Surrogate-model predictions

Within estimated r2SCAN+rVV10, cubic perovskite RbGeI3(110) with an inverse perovskite K3AuO(110) overlayer is found to have a work of separation of 0.2 J/m².
R-3c AlF3(0001) on R-3c NaNO3(0001) was studied in estimated r2SCAN+rVV10, where its work of separation equals 0.7 J/m².
Na(110)/orthorhombic perovskite-type LaGaO3(120) was studied in estimated r2SCAN+rVV10 (remark: this method failed a lab check: a work of adhesion's change between two substrates), where its work of separation equals 0.9 J/m².
Within estimated r2SCAN+rVV10, orthorhombic InS(100) with a hexagonal Pt2Si3(10-10) overlayer (remark: this method failed a lab check: work of separation) is found to have a work of separation of 0.9 J/m².
tetragonal TlInSe2(100) with a hexagonal CaAgP(10-10) overlayer was studied in estimated r2SCAN+rVV10, where its work of separation equals 1 J/m².
I4/mcm Zr2Si(211) on P63/mmc Mo2GaC(0001) was studied in estimated r2SCAN+rVV10, where its work of separation equals 4.7 J/m².
Within estimated r2SCAN+rVV10, Pm-3m CoGa(111) on Pnma Sr2Si(100) (remark: this method failed a lab check: work of separation) is found to have a work of separation of 2.1 J/m².
Within estimated r2SCAN+rVV10, rhombohedral Pt2Te3(0001) with a body-centered cubic W(110) overlayer is found to have a work of separation of 2 J/m².